{"compound": "trigonal zirconium ditelluride (0001)/Ga6O(10-11) [R-3m] interface", "method": "ML-r2SCAN+rVV10", "remark": "this method failed a lab check", "work of separation W_sep [J/m2]": 0.53}
{"compound": "Co(0001) on SrF2(111) (fluorite structure)", "method": "ML-r2SCAN+rVV10 with HSE06 band edges", "E_c − E_F at the interface [eV]": 3.45}
{"compound": "ThH2F2", "space_group": "R-3m, no. 166", "method": "ML-r2SCAN+rVV10", "effective mass of electrons [m₀]": 3.4}
{"compound": "Sr20La11InSnO27", "space_group": "C2/m, no. 12", "method": "ML-r2SCAN meta-GGA", "ΔE_f [eV per atom]": -2.77}
{"compound": "Ca2ScAsO6", "space_group": "P-1", "method": "ML-r2SCAN meta-GGA", "effective mass of electrons [m₀]": 0.83}
{"compound": "Cmcm ZrSi2(010) on P42/n Nb3Si(110)", "method": "ML-r2SCAN+rVV10", "remark": "this method failed a lab check", "work of separation W_sep [J/m2]": 4.85}
{"compound": "Sc13Sn5B8N5", "space_group": "P-6m2", "system": "neutral N vacancy, N-rich", "method": "ML-r2SCAN meta-GGA", "defect formation energy [eV]": 4.97}
{"compound": "amorphous Al45Co34P15Zr6", "method": "ML-r2SCAN meta-GGA", "remark": "a learned potential made the glass", "energy of formation [eV per atom]": -0.38}
{"compound": "CsDySe2", "space_group": "R-3m", "method": "ML-r2SCAN+rVV10", "isotope-pure κ_ph at T = 300 K, averaged over directions (BTE, r2SCAN) [W/mK]": 3.03}
{"compound": "amorphous SiO2–Y2O3–ZrO2 (47.6 mol% SiO2, 22 mol% Y2O3, 30.5 mol% ZrO2)", "method": "ML-r2SCAN+rVV10", "remark": "a learned potential made the glass", "energy of formation [eV per atom]": -3.47}
{"compound": "Mn2Sc4O13", "space_group": "P21/c, no. 14", "system": "paired Mn-on-Sc and Sc-on-Mn antisites, charge: 0", "method": "ML-r2SCAN+U", "E_f (close antisite pair) [eV]": 1.25}
{"compound": "amorphous N57Ni25B18 oxynitride with 40% N", "method": "ML-r2SCAN meta-GGA", "remark": "a learned potential made the glass", "static dielectric constant": 7.9}
{"compound": "Ag2SnTeS2", "space_group": "Imm2, no. 44", "system": "N_{S}", "method": "ML-DD-RSH-CAM", "remark": "further charges may be stable", "charge-state transition level (0/-1) referenced to the VBM [eV]": 0.65}
{"compound": "ErV2Al20", "space_group": "Fd-3m", "method": "ML-r2SCAN meta-GGA", "intraband plasma frequency [eV]": 2.71}
{"compound": "amorphous Se76Sb15As9", "method": "an ML model of a learned potential", "mass density [g/cc]": 4.64}
{"compound": "Mg0.125Cd0.1875Zn0.6875O/GaN on ZnO(10−10)", "method": "ML-HSE06 + spin-orbit coupling", "remark": "this method failed a lab check", "CBM of the second layer relative to the first layer [eV]": 0.53}
{"compound": "PbTi0.5Zr0.5O3/strontium stannate on a (001) KTaO3 substrate", "method": "an ML model of a dielectric-dependent hybrid + spin-orbit coupling", "remark": "this method failed a lab check", "CBM of the second layer relative to the first layer [eV]": -0.24}
{"compound": "GeTe", "space_group": "P63mc", "system": "(10-10) surface", "method": "ML-r2SCAN meta-GGA", "surface formation energy [J/m2]": 0.24}
{"compound": "MgNiGe", "space_group": "P4/nmm, no. 129", "system": "paired Ni-on-Mg and Mg-on-Ni antisites, charge: 0", "method": "ML-r2SCAN meta-GGA", "E_f (close antisite pair) [eV]": 1.88}
{"compound": "BaSrCu2S3", "space_group": "P-4m2, no. 115", "method": "ML-r2SCAN+D4", "isotope-pure κ_ph at T = 300 K, averaged over directions (BTE, r2SCAN) [W/mK]": 1.26}
{"compound": "In2Ge", "space_group": "I-4m2, no. 119", "system": "paired In-on-Ge and Ge-on-In antisites, charge: 0", "method": "ML-r2SCAN meta-GGA", "E_f (close antisite pair) [eV]": 0.40}
{"compound": "Pm-3m Ni3Si(100) on P-1 HfZrO4(001) [baddeleyite (001)]", "method": "ML-r2SCAN+rVV10 with HSE06 band edges", "remark": "this method failed a lab check", "E_c − E_F at the interface [eV]": 1.56}
{"compound": "In19Fe15Hg9 (110)", "space_group": "Fm-3m, no. 225", "method": "ML-r2SCAN meta-GGA", "DFT-r2SCAN adsorption energy of atomic oxygen [eV]": -0.34}
{"compound": "Ti2V2O9", "space_group": "Cmcm", "method": "ML-r2SCAN meta-GGA", "electronic dielectric permittivity ε_el (r2SCAN meta-GGA)": 5.29}
{"compound": "film of tetragonal boron arsenate (100) on cubic potassium magnesium fluoride (100)", "method": "ML-r2SCAN+rVV10 with HSE06 band edges", "VBM of the film relative to the substrate [eV]": -2.38}
{"compound": "YHTe", "space_group": "P-6m2", "method": "ML-r2SCAN+rVV10", "effective mass of electrons [m₀]": 0.37}
{"compound": "amorphous Si42N41Ga17 at 2.568 g/cm³", "method": "ML-r2SCAN+rVV10", "remark": "a learned potential made the glass", "E-modulus [GPa]": 174}
{"compound": "Al5O3(AsO4)3", "space_group": "C2, no. 5", "method": "ML-r2SCAN meta-GGA", "static dielectric constant ε_0": 5.59}
{"compound": "Na3Co(PO2)6", "space_group": "R-3", "method": "ML-r2SCAN+U", "estimated energy gap [eV]": 3.35}
{"compound": "MgNb6O16", "space_group": "Cm", "method": "ML-r2SCAN meta-GGA", "effective mass of electrons [m₀]": 1.28}
{"compound": "Ca2IrC", "space_group": "P4/mmm, no. 123", "method": "ML-r2SCAN meta-GGA", "bulk modulus [GPa]": 66}
{"compound": "amorphous Ge28Sb13Te59", "method": "ML-r2SCAN+rVV10", "remark": "a learned potential made the glass", "mass density [g/cc]": 5.63}